According to ML-r²SCAN+rVV10, Ca10SnBi2Te6Se8 [P-1] has a bulk modulus of 46 GPa.